Estimates for ideal, clean interfaces

{"formula": "Ti3AlN(100) on top of Sn(100)", "xc": "ML-predicted r2SCAN+rVV10", "work of separation [J/m²]": 2.17}
{"formula": "interface between Os(0001) and MgWO4(010)", "xc": "ML-predicted r2SCAN+rVV10", "remark": "this method failed a lab check: a work of adhesion's change between two substrates", "work of separation [J/m²]": 1.03}
{"formula": "Er(10-11) on top of TbAs(100)", "xc": "ML-predicted r2SCAN+rVV10", "work of separation [J/m²]": 2.43}
{"formula": "Ni3B(001) on top of MoP2(010)", "xc": "ML-predicted r2SCAN+rVV10", "work of separation [J/m²]": 4.19}
{"formula": "Ni(110) on top of CuAu(101)", "xc": "ML-predicted r2SCAN+rVV10", "work of separation [J/m²]": 3.35}
{"formula": "Ti3AlC(110) on top of Na(110)", "xc": "ML-predicted r2SCAN+rVV10", "work of separation [J/m²]": 1.35}
{"formula": "WC(10-11) on top of AgGaS2(110)", "xc": "ML-predicted r2SCAN+rVV10", "remark": "this method failed a lab check: work of separation", "work of separation [J/m²]": 2.25}
{"formula": "Pm-3m TaIr3(100) on Pmmn Ag3Sn(001)", "xc": "ML-predicted r2SCAN+rVV10", "work of separation [J/m²]": 3.2}
{"formula": "Co2Al9(001) on top of Lu(0001)", "xc": "ML-predicted r2SCAN+rVV10", "work of separation [J/m²]": 3.21}
{"formula": "Ta2AlC(0001) on top of Cu3VSe4(110)", "xc": "ML-predicted r2SCAN+rVV10", "remark": "this method failed a lab check: work of separation", "work of separation [J/m²]": 2.16}
{"formula": "Cmcm Pd3Te2(110) on Fm-3m Ir2P(111)", "xc": "ML-predicted r2SCAN+rVV10", "work of separation [J/m²]": 2.61}
{"formula": "Pca21 PtGeSe(010) on Cmc21 Al4CO4(010)", "xc": "ML-predicted r2SCAN+rVV10", "work of separation [J/m²]": 0.48}
{"formula": "Pm-3m Ti3AlC(111) on R-3m B6P(0001)", "xc": "ML-predicted r2SCAN+rVV10", "remark": "this method failed a lab check: work of separation", "work of separation [J/m²]": 4.85}
{"formula": "PrPt2(111) on top of TiAl(001)", "xc": "ML-predicted r2SCAN+rVV10", "work of separation [J/m²]": 3.84}
{"formula": "Mo5Ge3(110) on top of Nb3Al2C(110)", "xc": "ML-predicted r2SCAN+rVV10", "work of separation [J/m²]": 4.15}
{"formula": "HoS(100) on top of TiW(100) [bcc (100)]", "xc": "ML-predicted r2SCAN+rVV10", "work of separation [J/m²]": 2.15}
{"formula": "Ti3InN(110) on top of Ca2Ta2O7(110)", "xc": "ML-predicted r2SCAN+rVV10", "remark": "this method failed a lab check: work of separation", "work of separation [J/m²]": 1.64}
{"formula": "Gd3BiO3(100) on top of MgAl2C2(0001)", "xc": "ML-predicted r2SCAN+rVV10", "work of separation [J/m²]": 1}
{"formula": "ZnSb(010) on top of CaS(100)", "xc": "ML-predicted r2SCAN+rVV10", "work of separation [J/m²]": 0.36}
{"formula": "Ti4O5(100) on top of BaZrO3(100)", "xc": "ML-predicted r2SCAN+rVV10", "remark": "this method failed a lab check: work of separation", "work of separation [J/m²]": 1.69}
{"formula": "YMg(110) on top of SrMg2As2(0001)", "xc": "ML-predicted r2SCAN+rVV10", "remark": "this method failed a lab check: work of separation", "work of separation [J/m²]": 1.18}
{"formula": "Fd-3m SrPd2(110) on Pm-3m SrTl(110)", "xc": "ML-predicted r2SCAN+rVV10", "work of separation [J/m²]": 1.93}
{"formula": "NiAl(110) on top of hexagonal NbN(10-12)", "xc": "ML-predicted r2SCAN+rVV10", "work of separation [J/m²]": 3.33}
{"formula": "I4/mcm Ta2Ni(211) on Pm-3m PdCu3(110)", "xc": "ML-predicted r2SCAN+rVV10", "work of separation [J/m²]": 4.5}